Estimates from a network trained on simulations for real and hypothetical materials:

When PdCu on InP(110) is calculated with ML-r²SCAN, the interface energy is -0.12 J/m².
We ran ML-r²SCAN on Lu5Si3 on ZnSe(110) and found that its interface energy is -1.14 J/m².
When RhGe on 6H-SiC(0001) is calculated with ML-r²SCAN, the interface energy is 1.39 J/m².
We ran ML-r²SCAN on Ti3Rh5 on AlGaN2(000-1) and found that its interface energy is 1.69 J/m².